Estimated by a model fitted to DFT

| Compound | Symmetry | Case | Theory | Migration barrier [eV] |
|---|---|---|---|---|
| YOF | R-3m | Ca migration by the interstitial mechanism, rhombohedral, charge +2 | ML-predicted HSE06 | 1.89 |
| tetragonal tin monoxide | No. 129 | diffusion of interstitial Pd, q=+2 | surrogate r2SCAN | 0.88 |
| BeO | P63mc | Ge migration by the interstitial mechanism, wurtzite, charge 0 | estimated r2SCAN | 0.87 |
| SiC | F-43m | H migration by the vacancy mechanism, 3C, on C's site, paired with a vacancy of C, charge -1 | estimated HSE06 | 3.18 |
| zircon-type hafnium silicate | No. 141 | diffusion of interstitial Lu, q=+3 | ML-predicted HSE06 | 1.36 |
| Ag (silver) | - | $\mathrm{V_{Ag}}$-mediated $\mathrm{Cu_{Ag}}$ diffusion | ML-predicted r2SCAN | 0.61 |
| bixbyite scandium oxide | No. 206 | diffusion of interstitial Pd, q=+1 | ML-HSE06 | 1.29 |
| Ta | Im-3m | Na migration by the vacancy mechanism, bcc, on Ta's site, paired with a vacancy of Ta | surrogate r2SCAN | 1.03 |
| GaAs (gallium arsenide) | - | diffusion of interstitial S, q=-2 | ML-estimated r2SCAN | 1.1 |
| bixbyite yttrium oxide | No. 206 | $\mathrm{V_{Y}}$-mediated $\mathrm{Na_{Y}}$ diffusion, q=-5 | ML-r2SCAN | 2.4 |
| GaN (gallium nitride) | - | diffusion of interstitial H, q=-1 | surrogate HSE06 | 1.72 |
| Si (silicon) | - | diffusion of interstitial W, q=-1 | ML-predicted HSE06 | 1.57 |
| AlAs | F-43m | B migration by the vacancy mechanism, zinc-blende, on Al's site, paired with a vacancy of Al, charge -3 | surrogate HSE06 | 2.21 |
| AlN | P63mc | Pd migration by the interstitial mechanism, wurtzite, charge +1 | ML-r2SCAN | 0.95 |
| polar orthorhombic hafnium oxide | No. 29 | diffusion of interstitial Fe, q=0 | ML-r2SCAN | 1.78 |
| bulk 2H-tungsten disulfide | No. 194 | diffusion of interstitial Be, q=0 | ML-predicted r2SCAN | 0.88 |